Approximate values: calculated results with some random noise added.

The entry for substitutional Zn on the Ga or In site at the In0.5Ga0.5As/InP(001) heterointerface (1.43×10¹⁴ cm⁻²) records the approximate HSE06 energy of the In-site substitutional defect in the first atomic layer on the InP side, relative to the primary interface site as about 0.1 eV.
Next is the crystalline NbAlC2–amorphous alumina interface, interfacial oxygen 4.5 nm⁻² (remark: a learned potential made the glass), where approximate r2SCAN puts the rigid work of separation at about 2.37 J m⁻².
Approximate r2SCAN+rVV10 puts the unrelaxed W_sep for a zirconium silicon sulfide contact to indium monoselenide monolayer at about 0.28 J m⁻².
Entry for V_Al-mediated Be_Al diffusion in wurtzite AlN (q = -4) (remark: The guest and the vacancy have formal charges of one sign, so they may repel, and be kept together only by the definition): approximate r2SCAN energy at the top of the highest solute-atom jump = about 2.0 eV.
The table lists the approximate HSE06 binding energy (positive = bound) for neutral pair from neutral constituents for an O self-interstitial next to a F substitutional on O in ferroelectric orthorhombic HfO2 (remark: the host may rearrange around F_O–O_i(0)) as 3.53 eV.
Q: What is the approximate r2SCAN energy of segregation to the interface from within Si0.75Ge0.25 for the Si0.75Ge0.25/Si(110) heterostructure with an interfacial Ge or Si atom replaced by Tl (1.19×10¹⁴ cm⁻²) (remark: the alloy is an ordered stand-in)? A: 0.01 eV.
The binding energy (positive = bound) for neutral pair from neutral constituents that approximate HSE06 assigns to H in an interstitial position next to H in an interstitial position in wurtzite AlN is about 3.63 eV.
Approximate PBE0 acceptor ionization energy (-/0) for Al on Ga's site next to Li on Ga's site in β-Ga2O3 (C2/m): 1.79 eV.
Within approximate r2SCAN, the vacancy formation energy (Evf) for V_Ni-mediated Ge_Ni diffusion in fcc Ni comes to 1.7 eV.
Q: What is the approximate r2SCAN+rVV10 with HSE06 band edges valence band offset of TiS3 with respect to Bi4Ge3O12 for a monoclinic titanium trisulfide (001)/eulytine-type bismuth germanate (100) junction? A: 2.7 eV.
Next is the tin dopant replacing silicon at film site 1, next to 1 Ti and 3 Si atoms, in sample 10 of an amorphous Ti0.50Si0.50 contact to silicon, where approximate r2SCAN (VASP, relaxed) puts the change in n-type Schottky barrier height at -0.1 eV.
